formula & symmetry & case & method & remark & result \\
\hline
Pb$_{0.5}$Ca$_{0.5}$GeO$_3$/Sr$_{0.5}$Ba$_{0.5}$HfO$_3$ heterojunction, strained to SrTiO$_3$ (001) & - & - & an ML model of a dielectric-dependent hybrid with spin–orbit coupling & this method failed a lab check & hole barrier from the first layer into the second 1.21 eV \\
Sr dissolved in Co (hcp) at 550 K & - & - & ML-r2SCAN & - & free energy of segregation to grain boundaries -1.87 eV \\
Cr$_5$O$_6$ (100) surface & No. 12 & - & ML-RPBE & - & adsorption energy of H by RPBE 0.06 eV \\
amorphous Ge39Te35Se26 & - & - & ML-r2SCAN & a learned potential made the glass & static dielectric constant 19.2 \\
Ni$_3$P$_2$O$_8$ & No. 64 & V$_{Ni}^{×}$, nickel-rich environment & ML-r2SCAN+U & - & formation energy 5.27 eV \\
TiAl contact to diamond(001) & - & - & ML-r2SCAN & - & interface energy 2.78 J/m² \\
Hg$_2$CdZn$_2$S$_5$ (001) surface & No. 119 & - & ML-r2SCAN & - & surface energy 0.36 J/m² \\
amorphous 73.9HfO$_2$–8.7Al$_2$O$_3$–17.4SrO (mol%) & - & - & ML-r2SCAN with HSE06's shift & a learned potential made the glass; this method failed a lab check & predicted Tauc gap 5.59 eV \\
Ba2GeGa & R-3m & - & ML-r2SCAN & - & plasma frequency 2.04 eV \\
amorphous Co40Nb23Zn19Bi18 oxide & - & - & ML-r2SCAN+rVV10 & a learned potential made the glass & formation energy -2.03 eV/atom \\
Dy$_2$Co$_2$Al & No. 71 & - & ML-r2SCAN & - & bulk modulus 87 GPa \\
Si$_{0.53125}$Ge$_{0.4375}$Sn$_{0.03125}$/Ga$_{0.375}$Al$_{0.625}$As heterojunction, strained to Ge (001) & - & - & ML-HSE06 with spin–orbit coupling & this method failed a lab check & electron barrier from the first layer into the second 0.44 eV \\
Sr$_2$Mg$_4$SbAs$_3$ & No. 164 & - & ML-r2SCAN+rVV10 & - & electron effective mass 0.38 electron masses \\
AgInTe$_2$ (silver indium ditelluride) & No. 122 & vanadium incorporated on the In sublattice & ML-HSE06 & further charges may be stable & transition level above valence band (+1/0) 0.01 eV \\
CaB$_4$ (calcium tetraboride) & No. 127 & - & ML-r2SCAN & - & predicted band gap 0.00 eV \\
cubic Ag(111) deposited on rhombohedral LaSb$_5$O$_{12}$(10$\bar{1}$4) & - & - & ML-r2SCAN+rVV10 with HSE06 band edges & this method failed a lab check & electron barrier 1.84 eV \\
LuHf$_2$Ge$_4$ (321) surface & No. 139 & - & ML-r2SCAN & - & work function 4.14 eV \\
ThPtPb & No. 216 & - & ML-r2SCAN+rVV10 & - & electron effective mass 0.251 electron masses \\
inverse spinel dizinc stannate & No. 91 & - & ML-r2SCAN & - & electron effective mass 0.250 electron masses \\
Ce3Mn2Y2N3 & P3m1 & - & ML-r2SCAN & - & plasma frequency 1.46 eV \\
BaCaPt & P4/nmm & (001) surface & ML-r2SCAN & - & work function 2.31 eV \\
TiMoP$_2$ & No. 164 & - & ML-r2SCAN & - & shear modulus 111 GPa \\
CaBi$_4$Te$_5$S$_2$ & No. 166 & - & ML-r2SCAN & - & electronic permittivity by r2SCAN 14.9 \\
TaCoSi & No. 11 & - & ML-r2SCAN & - & predicted band gap 0.00 eV \\
MgV$_2$Se$_3$ (10$\bar{1}$0) surface & No. 193 & - & ML-RPBE & - & adsorption energy of CO by RPBE -0.70 eV \\
Sr3Mg2As2Se2 & Pnnm & (110) surface & ML-r2SCAN+rVV10 & - & surface energy 0.80 J/m² \\
SiBSbN$_4$ & No. 146 & - & ML-r2SCAN & - & electronic permittivity 4.54 \\
KNbO$_3$/SrZrO$_3$ heterojunction, strained to LaScO$_3$ (001) & - & - & an ML model of a dielectric-dependent hybrid with spin–orbit coupling & this method failed a lab check & electron barrier from the first layer into the second 2.50 eV \\
amorphous 51.5Bi$_2$O$_3$–48.5SnO$_2$ (mol%) & - & - & ML-r2SCAN & a learned potential made the glass & static dielectric constant 22.4 \\
a-As$_{34}$Si$_{25}$Se$_{41}$ & - & - & ML-HSE06 & a learned potential made the glass & predicted gap without tail states 2.33 eV \\
SrSn(PO4)2 & C2/c & Si on O's site, in the growth that favours it most & ML-r2SCAN with HSE06 band edges & further charges may be stable & formation energy with Fermi level in mid gap 5.13 eV \\
Mg$_2$CoRhO$_6$ & No. 146 & - & ML-r2SCAN & - & shear modulus 91 GPa \\